Surrogate-model predictions (not simulated directly).

Cs2RbAlAs2 in No. 72 by ML-r²SCAN => direction-averaged phonon thermal conductivity of the isotopically pure crystal at 300 K from the Boltzmann transport equation with r2SCAN 0.81 W/mK
Cu2FeSnS4 in No. 31, T = 300 K by ML-r²SCAN => isotopically pure κph 7.3 W/mK
Cs2Mn2O3 in No. 199, temperature: 300 by ML-r²SCAN => direction-averaged phonon thermal conductivity of the isotopically pure crystal at 300 K from the Boltzmann transport equation with r2SCAN 1.39 W/mK
FeTiTe in No. 216, temperature: 300 by ML-r²SCAN+rVV10 => direction-averaged phonon thermal conductivity of the isotopically pure crystal at 300 K from the Boltzmann transport equation with r2SCAN 30.1 W/mK
ErSF in No. 129, T = 300 K by ML-r²SCAN => isotopically pure κph 5.1 W/mK
Rb20Zn5As6N4 in No. 54, temperature: 300 by ML-r²SCAN => direction-averaged phonon thermal conductivity of the isotopically pure crystal at 300 K from the Boltzmann transport equation with r2SCAN 0.40 W/mK
TiZn16Sn7Si8P32 in No. 81, T = 300 K by ML-r²SCAN+rVV10 => isotopically pure κph 21.1 W/mK
Ca3WO6 in No. 148, T = 300 K by ML-r²SCAN => isotopically pure κph 6.9 W/mK
Na2MgSnTe4 in I222, at 300 K by ML-r²SCAN+rVV10 => isotopically pure κph 0.54 W/mK
RbLiTlF5 in No. 15, T = 300 K by ML-r²SCAN => isotopically pure κph 0.94 W/mK
HfP2O7 in No. 58, T = 300 K by ML-r²SCAN => isotopically pure κph 2.29 W/mK
Nb5VO15 in No. 2, T = 300 K by ML-r²SCAN => isotopically pure κph 3.6 W/mK